Machine-learning estimates, not calculations

{"formula": "α-quartz SiO2", "case": "P occupying one Si site next to H at an interstitial site", "xc": "ML-estimated HSE06", "E_B (neutral) [eV]": 4.17}
{"formula": "fluorite CaF2", "case": "B occupying one Ca site immediately neighbouring the Zr-on-Ca substitution", "xc": "ML-HSE06", "fixed-charge binding energy for B_Ca(0) + Zr_Ca(+1) → B_Ca–Zr_Ca(+1) [eV]": 1.55}
{"formula": "wurtzite GaN", "case": "nearest-neighbor pair of Na replacing a Ga atom and Ca on the Ga site", "xc": "surrogate HSE06", "binding energy with pair and constituents neutral [eV]": 0.93}
{"formula": "C-type Y2O3", "case": "Sn substituting for Y adjacent to the Sn-on-Y substitution", "xc": "ML-predicted HSE06", "binding energy evaluated at mid-gap [eV]": 0.03}
{"formula": "α-Al2O3", "case": "Sn occupying one Al site adjacent to Ga substituting for Al", "xc": "ML-predicted HSE06", "reaction energy gain for Ga_Al(0) + Sn_Al(-1) → Ga_Al–Sn_Al(-1) [eV]": 0.14}
{"formula": "tetragonal SrTiO3", "sg": "I4/mcm", "case": "Cl_O substitutional defect and substitutional Fe on the Ti site on neighbouring sites", "xc": "ML-predicted HSE06", "neutral binding energy [eV]": 2.73}
{"formula": "silicon", "case": "V_Si-Mn_i pair", "xc": "ML-estimated HSE06", "complex binding energy with E_F at mid-gap [eV]": 2.72}
{"formula": "monoclinic HfO2", "case": "Sn_Hf-C_i pair", "xc": "ML-estimated HSE06", "binding energy for all-neutral constituents [eV]": 0.42}
{"formula": "germanium", "case": "nickel atom at an interstitial site beside an extra, interstitial sodium atom", "xc": "ML-estimated HSE06", "binding energy for Na_i(+1) + Ni_i(0) → Na_i–Ni_i(+1) [eV]": 0.09}
{"formula": "rock-salt MgO", "case": "first-neighbour pair formed by Cl at a site normally held by O and Ti substituting for Mg", "xc": "ML-predicted HSE06", "binding energy for Cl_O(+1) + Ti_Mg(0) + e⁻ → Cl_O–Ti_Mg(0) [eV]": 0.62}
{"formula": "beta-Si3N4", "sg": "P63/m", "case": "extra H atom between lattice sites adjacent to a single Zn atom replacing Si", "xc": "surrogate HSE06", "energy gain upon Zn_Si(-2) + H_i(-1) → Zn_Si–H_i(-3) [eV]": -0.88}
{"formula": "monoclinic ZrO2", "case": "Ga at a site normally held by Zr with Cu at an interstitial site as its nearest neighbour", "xc": "ML-HSE06", "complex binding energy with E_F at the host's own trapped hole's level [eV]": 0.4}
{"formula": "InGaZnO4", "sg": "P2/m", "case": "Ag on In's site next to Zr on In's site, an ordered alloy", "xc": "ML-estimated HSE06", "pair binding energy (Ag_In(0) + Zr_In(+1) → Ag_In–Zr_In(+1)) [eV]": 0.21}
{"formula": "B4 zinc oxide", "case": "fluorine-for-oxygen substitution next to vanadium at an interstitial site", "xc": "ML-HSE", "complex binding energy ((F_O-vanadium_i)^{2+} from F_O^{+} + vanadium_i^{+}, energy cost of separating the pair) [eV]": -0.55}
{"formula": "anatase TiO2", "case": "one In atom in place of a host Ti atom immediately neighbouring interstitial C", "xc": "ML-HSE06", "binding energy with pair and constituents neutral [eV]": 3.03}
{"formula": "orthorhombic Si2N2O", "case": "B at a Si site next to substitutional K on the Si sublattice", "xc": "surrogate HSE06", "binding energy (Fermi level at the conduction band's bottom) [eV]": -1.17}